Approximate values: calculated results with some random noise added.

The average segregation energy per defect that approximate LDA (VASP, on a learned potential's structure, mesh ang: 32) assigns to a Σ5(210) grain boundary in Rh with C in hole 1 is about -0.4 eV.
Result for S_Si at the a-Ti0.33Si0.67/Si contact (plane 2, site 1, 4 Si neighbours, sample 1), approximate r2SCAN (VASP, relaxed) level, electron barrier height shift: about -0.49 eV.
In the approximate r2SCAN+rVV10 with HSE06 band edges description of a bilayer with GaSe on top of Bi2Se3 (remark: this method failed a lab check: barrier for holes), the VBO (Bi2Se3 relative to GaSe) is 0.14 eV.
This section concerns F in an interstitial position neighboring Si incorporated on the Hf sublattice in monoclinic hafnium oxide (remark: some electrons of Si_Hf–F_i(-3) may be the host's own; Si_Hf–F_i can rearrange into a lower defect), whose transition level ε(-1/-3) measured from the VBM in approximate PBE0 is about 5.51 eV.
The predicted CBO (In0.5625Al0.4375Sb relative to InAs0.625Sb0.375) for the interface of InAsSb (Sb content 37.5%) with InAlSb (In content 56.25%), strained to In0.5625Al0.4375Sb (001) (remark: a layer has next to no gap), using approximate HSE06 + SOC, is 1.15 eV.
Within the approximate PBE0 approximation, the transition level ε(-2/-4) measured from the VBM for Sr on Hf's site next to Sr on Hf's site in HfZrO4 (Pc, an ordered alloy) (remark: Sr_Hf–Sr_Hf(-4) can rearrange into a lower defect) takes the value 2.33 eV.
[approximate r2SCAN+rVV10 with HSE06 band edges] The VBO (BeSiN2 relative to CdAs2) for a film of orthorhombic BeSiN2(120) on tetragonal CdAs2(110) is about -1.9 eV.
The entry for H in an interstitial position neighboring S incorporated on the C sublattice in 4H-silicon carbide records the approximate HSE E_bind (neutral defects, isolated defects minus complex) as about 3.62 eV.
The approximate r²SCAN data give the lowest calculated energy vs. the NN pair (charge +2, separation 4.57 Å) for F on O's site next to F on O's site in cubic Y2O3 (Ia-3) as about 0.04 eV.
